{"formula": "amorphous 45SnO2-44HfO2-4.7Ga2O3-6.3SiO2 (mol%)", "xc": "ML-r2SCAN+rVV10", "remark": "a learned potential made the glass", "formation energy [eV/atom]": -2.6}
{"formula": "amorphous 62.1HfO2-23BaO-9.2B2O3-5.7Y2O3 (mol%)", "xc": "ML-r2SCAN+rVV10", "remark": "a learned potential made the glass", "formation energy [eV/atom]": -3.5}
{"formula": "amorphous Ni53Ge33Mg14 oxide", "xc": "ML-r2SCAN+rVV10", "remark": "a learned potential made the glass", "formation energy [eV/atom]": -1.8}
{"formula": "amorphous In77Si17Zn6 oxide", "xc": "ML-r2SCAN+rVV10", "remark": "a learned potential made the glass", "formation energy [eV/atom]": -2.0}
{"formula": "amorphous Co70Mo9Zr21", "xc": "ML-DFT-r2SCAN", "remark": "a learned potential made the glass", "formation energy [eV/atom]": 0.0}
{"formula": "amorphous W49Ni38N13", "xc": "ML-DFT-r2SCAN", "remark": "a learned potential made the glass", "formation energy [eV/atom]": 0.1}
{"formula": "amorphous Hf0.53Y0.47O0.706N0.706", "xc": "ML-r2SCAN+rVV10", "remark": "a learned potential made the glass", "formation energy [eV/atom]": -2.7}
{"formula": "amorphous Hf59W24Al17 oxynitride with 17% N", "xc": "ML-r2SCAN+rVV10", "remark": "a learned potential made the glass", "formation energy [eV/atom]": -2.9}
{"formula": "amorphous Y44Ta28Zr28 oxide", "xc": "ML-r2SCAN+rVV10", "remark": "a learned potential made the glass", "formation energy [eV/atom]": -3.6}
{"formula": "amorphous Te85Ni15 oxide", "xc": "ML-r2SCAN+rVV10", "remark": "a learned potential made the glass", "formation energy [eV/atom]": -1.1}
{"formula": "amorphous 50B2O3-40Ta2O5-10P2O5 (mol%)", "xc": "ML-r2SCAN+rVV10", "remark": "a learned potential made the glass", "formation energy [eV/atom]": -2.7}
{"formula": "amorphous S39Ge28Te33", "xc": "ML-r2SCAN+rVV10", "remark": "a learned potential made the glass", "formation energy [eV/atom]": -0.1}
{"formula": "amorphous 61.3SnO2-31.2GeO2-7.5Ga2O3 (mol%)", "xc": "ML-r2SCAN+rVV10", "remark": "a learned potential made the glass", "formation energy [eV/atom]": -1.7}
{"formula": "amorphous 39.9Al2O3-60.1WO3 (mol%)", "xc": "ML-r2SCAN+rVV10", "remark": "a learned potential made the glass", "formation energy [eV/atom]": -2.7}
{"formula": "amorphous 46CaO-35ZrO2-19HfO2 (mol%)", "xc": "ML-r2SCAN+rVV10", "remark": "a learned potential made the glass", "formation energy [eV/atom]": -3.5}
{"formula": "amorphous Ge40Te57Se3", "xc": "ML-r2SCAN+rVV10", "remark": "a learned potential made the glass", "formation energy [eV/atom]": 0.1}
{"formula": "amorphous Ta52Si48", "xc": "ML-DFT-r2SCAN", "remark": "a learned potential made the glass", "formation energy [eV/atom]": -0.3}
{"formula": "amorphous 72.8HfO2-14.4ZrO2-10.3SiO2-2.6Lu2O3 (mol%)", "xc": "ML-r2SCAN+rVV10", "remark": "a learned potential made the glass", "formation energy [eV/atom]": -3.6}
{"formula": "amorphous Nb61H32N7 (ρ = 2.156 g/cm³)", "xc": "ML-r2SCAN+rVV10", "remark": "a learned potential made the glass", "formation energy [eV/atom]": -0.2}
{"formula": "amorphous Ge37Sb17Se26Te20", "xc": "ML-r2SCAN+rVV10", "remark": "a learned potential made the glass", "formation energy [eV/atom]": 0.0}
{"formula": "amorphous Co30Fe29B35Bi6", "xc": "ML-DFT-r2SCAN", "remark": "a learned potential made the glass", "formation energy [eV/atom]": 0.1}
{"formula": "amorphous Zr74Ba26 oxide", "xc": "ML-r2SCAN+rVV10", "remark": "a learned potential made the glass", "formation energy [eV/atom]": -3.6}
{"formula": "amorphous Mo55Si45 (ρ = 2.567 g/cm³)", "xc": "ML-r2SCAN+rVV10", "remark": "a learned potential made the glass", "formation energy [eV/atom]": 0.0}
{"formula": "amorphous Fe45Al18Co32P5", "xc": "ML-DFT-r2SCAN", "remark": "a learned potential made the glass", "formation energy [eV/atom]": -0.1}